All values below are estimates from a machine-learned model of what the named method would give, not calculations or measurements. Some random noise has been added.

For reference, the ML-HSE06 pair stabilization energy (energy saved by combining two neutral defects into a neutral complex) for monolayer MoS2 containing Zr on the Mo sublattice and the Zr adatom as nearest neighbours is 1.3 eV.
Our ML-HSE06 estimate of the pair binding energy for an extra Na atom between lattice sites with the Bi-on-Te substitution as its nearest neighbour in CdTe (F-43m) (remark: all defects neutral) is 1.7 eV.
The short answer is that the ML-HSE06 pair dissociation energy (energy needed to split the neutral pair into isolated neutral defects) for Fe on the Si sublattice and an interstitial Cr atom on neighbouring sites in 4H-SiC is 3.9 eV.
Note that the ML-HSE06 binding energy (energy released when two neutral defects form a neutral pair) for crystalline InGaZnO4, with Ga and Zn ordered in rows with La at a site normally held by In sitting right next to a single Br atom replacing O is 0.6 eV.
We consider the Pt_i defect and the Hf interstitial side by side in GaP (F-43m) (remark: all defects neutral), for which the ML-HSE06 pairwise binding energy is 1.32 eV.
The neutral-pair binding energy obtained with ML-HSE06 for the Si monovacancy immediately neighbouring Se on the O sublattice in hafnon, HfSiO4 is about 7.1 eV.
For a pair of adjacent defects in β-Si3N4 comprising Ti occupying one Si site and a single Te atom replacing N, the binding energy (separated minus paired, all defects neutral) at the ML-HSE06 level of theory is 1.49 eV.
For a single Cu adatom immediately neighbouring substitutional Bi on the Mo site in monolayer MoTe2 (remark: all defects neutral), ML-HSE06 gives the defect-pair binding energy as 1.6 eV.
Result for an empty As lattice site and Br occupying one As site side by side in zinc-blende BAs, ML-HSE06 level, pair binding energy (neutral charge states, negative if unbound): 1.5 eV.
The pair binding energy (neutral charge states, negative if unbound) that ML-HSE06 assigns to diamond containing interstitial Cu and interstitial B as nearest neighbours is 3.41 eV.
ML-HSE06 puts the neutral-pair binding energy (positive when the pair is more stable than its separate neutral parts) for the first-neighbour pair formed by a single Be atom replacing Al and the O interstitial in Al2O3 (C2/m) at 1.1 eV.
Property: pair stabilization energy (energy saved by combining two neutral defects into a neutral complex); system: SnO2 containing the P_O substitutional defect and B substituting for Sn as nearest neighbours; ML-HSE06 value: 5.3 eV.
The predicted binding energy (drop in energy from two distant neutral defects to one neutral pair) for a complex of Sb substituting for O and interstitial Ru at nearest-neighbour separation in rhombohedral LaAlO3, using ML-HSE06, is 3.49 eV.
For the nearest-neighbour pair of an interstitial B atom and Mn on the Al sublattice in Al2O3 (R-3c) (remark: all defects neutral), we find the ML-HSE06 defect-pair binding energy to be 3.6 eV.
Applied to an interstitial Ta atom in the first coordination shell of Zr occupying one Cd site in zinc-blende CdTe (remark: all defects neutral), ML-HSE06 gives the pair binding energy as about 1.7 eV.
In the case of Ti at an interstitial site and substitutional O on the Sb site in adjacent positions in the GaSb (F-43m) lattice, the pair binding energy (energy of the isolated neutral defects minus that of the neutral pair) from ML-HSE06 is 2.1 eV.
Checked the ML-HSE06 defect-defect binding energy for monolayer MoSe2 with one Al atom adsorbed on the sheet sitting right next to a single Ni adatom (remark: all defects neutral) and got 1.36 eV.
We report the ML-HSE06 binding energy (cost of moving the two defects far apart, all species neutral) for a complex of the Mo_i defect and substitutional H on the O site at nearest-neighbour separation in cuprite Cu2O as about 1.23 eV.
